Estimates, from a fitted model

For each compound: ML-estimated Debye characteristic temperature [kelvins]; ML-estimated shear modulus [GPa]
NbNiGe 392 80
YSiFe3Cr2C2 505 100
Nb0.9Hf0.1 243 34
LaBiTeSeO 187 26
InCu 253 33
NbSi 528 110
CaSiN 532 58
V10Ge6C (P-31m) 494 100
SrBaCo(AsO4)2 352 37
Na0.68Ca0.32Cu3Ru4O12 530 80
EuMn2 239 31
NbSeI2Cl7O5 168 8
Y7Pd2 198 17
EuMn4 281 40
ScPdAl 315 42
Fe2Hf6O13Pt6 312 71
Cs2Zn3Te4 153 12
LaScAg 183 17
SrNi2N2 370 54
CoSe3N3O2 197 10
In2GeH9N 224 8
Rh0.92Ni0.08Te2 236 41
SbV2 315 53
ZrPtSe 265 53
RhSbP 419 90
LuSiBr 206 21
GdNi2Sn9 234 35
Ru0.8633Ni0.0267Os0.08Ir0.03As2 430 100
RhTaTiV 326 76
B0.7Ge0.3 733 120
ZnPb2F6 244 27
ScPt2N 289 76